Estimates, from a fitted model

ML-estimated bandgap [electron volts]:
BiSeCl 1.52
K₁.₈Rb₀.₂HgI₄ 2.80
ZnCu₂SeO₄ 2.67
Gd₁.₈₈Bi₂.₁₂S₆ 1.06
CoPbSe1.95S0.05O6 3.38
KYSiSe₄ 2.72
YMo₆Se₃ClO₁₀ 1.15
Rb₃Tl₂SbSe₁₁ 1.61
FeCd0.7K0.3Te2 0.59
Li₄SrO₅ 3.33
C₀.₉₉B₀.₀₁ 5.06
Li₀.₉₈Mn₀.₃₄Mg₀.₆₆O₂ 2.53
Rb₂Sn₄PbS₄N₄ 1.72
MnSO 2.40
Zn₂Si₂As₃P 1.86
CdS0.09O0.91 2.09